Output of a DFT surrogate for materials that may not exist.

We ran ML-DFT (r2SCAN) on Sr₂IrGe (strontium iridium germanide) [I4/mmm] and found that its predicted energy gap is 0.0 eV.